Machine-learning estimates, not calculations

* Pnnm Pd2B(010) on P4/mmm K2PdCl4(001): surrogate r2SCAN+rVV10 (remark: this method failed a lab check: work of separation) ideal work of separation (W_sep) 0.7 J/m^2
* CrB-structured NbB(111)–TiAl(101) interface: surrogate r2SCAN+rVV10 (remark: this method has passed no lab check, and failed one on pairs that react) separation work 4 J/m^2
* film of P4/mmm FePd(101) on Pbca ZnSb(010): surrogate r2SCAN+rVV10 (remark: this method failed a lab check: work of separation) ideal work of separation (W_sep) 1.9 J/m^2
* film of Fd-3m ZrW2(110) on I4/mmm NbGa3(112): surrogate r2SCAN+rVV10 ideal work of separation (W_sep) 4.1 J/m^2
* film of P63/mmc La(0001) on Pm-3m YbIn(110): surrogate r2SCAN+rVV10 ideal work of separation (W_sep) 1.8 J/m^2
* film of P4/mmm FePd(001) on I-42d CuBSe2(101): surrogate r2SCAN+rVV10 (remark: this method failed a lab check: work of separation) ideal work of separation (W_sep) 2.7 J/m^2
* film of P6/mmm TaB2(0001) on P63/mmc PtSb(10-10): surrogate r2SCAN+rVV10 ideal work of separation (W_sep) 3.3 J/m^2
* film of P63/mcm Zr5Al3C(10-11) on P63/mmc SrAgP(10-10): surrogate r2SCAN+rVV10 (remark: this method failed a lab check: work of separation) ideal work of separation (W_sep) 1.9 J/m^2
* film of Pm-3m YZn(110) on P4/mmm MnIr(110): surrogate r2SCAN+rVV10 ideal work of separation (W_sep) 3.6 J/m^2
* film of P-421c Pd4Se(110) on P21/c SrNb2O6(010): surrogate r2SCAN+rVV10 (remark: this method failed a lab check: work of separation) ideal work of separation (W_sep) 1.2 J/m^2
* film of P-6m2 MoP(10-11) on P63/mmc MnSb(10-10): surrogate r2SCAN+rVV10 ideal work of separation (W_sep) 2.3 J/m^2
* film of Pmmn Cu3Sn(001) on Fm-3m CoSi2(111): surrogate r2SCAN+rVV10 ideal work of separation (W_sep) 1.8 J/m^2
* film of P21/c Ca3WO6(10-1) on P4/nmm BiOBr(001): surrogate r2SCAN+rVV10 ideal work of separation (W_sep) 0.4 J/m^2
* film of P63/mmc Ru(0001) on Immm CsS(010): surrogate r2SCAN+rVV10 (remark: this method failed a lab check: work of separation) ideal work of separation (W_sep) 1.3 J/m^2
* film of Im-3m Mo(100) on I4/mmm TiH2(101): surrogate r2SCAN+rVV10 ideal work of separation (W_sep) 3.6 J/m^2
* film of P-3m1 Rb2PtC2(10-10) on I4/mmm BaO2(001): surrogate r2SCAN+rVV10 ideal work of separation (W_sep) 0.3 J/m^2
* film of I-42m V3S(110) on Fm-3m ZrN(100): surrogate r2SCAN+rVV10 ideal work of separation (W_sep) 3.5 J/m^2
* film of Pm-3m Pd3Sn(100) on P-3m1 CaZn2As2(10-11): surrogate r2SCAN+rVV10 (remark: this method failed a lab check: work of separation) ideal work of separation (W_sep) 1.9 J/m^2
* rock salt-structured MgO(110)–CuAu(101) interface: surrogate r2SCAN+rVV10 (remark: this method failed a lab check: a work of adhesion's change between two substrates) separation work 1.5 J/m^2
* I41/amd Sn(100) on Pnma IrSi(101): surrogate r2SCAN+rVV10 ideal work of separation (W_sep) 1.9 J/m^2
* Immm Nb3B4(101) on R-3m YOF(0001): surrogate r2SCAN+rVV10 (remark: this method failed a lab check: work of separation) ideal work of separation (W_sep) 1 J/m^2
* N-terminated antiperovskite-structured Ti3AlN(111)–Re(0001) interface: surrogate r2SCAN+rVV10 (remark: this method has passed no lab check, and failed one on pairs that react) separation work 4.4 J/m^2
* film of Pm-3m ZrRu(111) on P63/mmc Ti3SiC2(0001): surrogate r2SCAN+rVV10 ideal work of separation (W_sep) 4.8 J/m^2
* film of I4/mmm WSi2(110) on Pm-3m MgAg(111): surrogate r2SCAN+rVV10 ideal work of separation (W_sep) 2.5 J/m^2
* film of P4/mmm TaRu(101) on Pm-3m Ba3SnO(111): surrogate r2SCAN+rVV10 ideal work of separation (W_sep) 2.3 J/m^2
* film of Pnma PtGe(001) on Cmcm Y3Ge4(001): surrogate r2SCAN+rVV10 ideal work of separation (W_sep) 2 J/m^2
* P6/mmm MgB2(10-10) on R-3 CrGeTe3(0001): surrogate r2SCAN+rVV10 (remark: this method failed a lab check: work of separation) ideal work of separation (W_sep) 1.3 J/m^2
* film of Pm-3m MgAu(110) on Fm-3m Fe3Si(110): surrogate r2SCAN+rVV10 ideal work of separation (W_sep) 2.6 J/m^2
* film of P-31m Ta2N(10-10) on Pm-3m LaAlO3(110): surrogate r2SCAN+rVV10 (remark: this method failed a lab check: work of separation) ideal work of separation (W_sep) 2.3 J/m^2
* Pbca HfO2(010) on Fm-3m SrCl2(110): surrogate r2SCAN+rVV10 ideal work of separation (W_sep) 0.9 J/m^2
* film of Pm-3m NbO(100) on I-4 Cu2ZnGeTe4(001): surrogate r2SCAN+rVV10 (remark: this method failed a lab check: work of separation) ideal work of separation (W_sep) 2.5 J/m^2
* film of P4/nmm BaZrN2(001) on Pm-3m RbMnF3(100): surrogate r2SCAN+rVV10 ideal work of separation (W_sep) 2.1 J/m^2